Estimates from a network trained on simulations.

Q: What does ML-r²SCAN+rVV10 give for trigonal KPt3In5Ga intermetallic (P-3m1, trigonal)?
A: The g(E_F) is 0.365 per eV per atom.

Task: estimate the ML-r2SCAN result for tetragonal scandium yttrium silicide (ScY3Si4) (P4/mmm, tetragonal).
Answer: g(E_F) 0.440 per eV per atom

Q: What does ML-r2SCAN give for orthorhombic Nb6Pd5Au intermetallic (Immm, orthorhombic)?
A: The g(E_F) is 0.671 per eV per atom.

Task: estimate the ML-r2SCAN result for tetragonal Ti5NaBi2 intermetallic (I4/mcm, tetragonal).
Answer: g(E_F) 0.71 per eV per atom

Q: What does ML-r2SCAN give for rhombohedral niobium vanadium silicide (Nb2V3Si) (R-3m, rhombohedral)?
A: The g(E_F) is 0.90 per eV per atom.

Task: estimate the ML-r2SCAN result for monoclinic Fe3Sn4 intermetallic (C2/m, monoclinic).
Answer: g(E_F) 0.439 per eV per atom

Q: What does ML-r2SCAN give for PtCu2Au (Cmmm)?
A: The g(E_F) is 0.304 per eV per atom.

Q: What does ML-r2SCAN give for tetragonal Zr4Rh3Ni intermetallic (I4/mmm, tetragonal)?
A: The g(E_F) is 0.84 per eV per atom.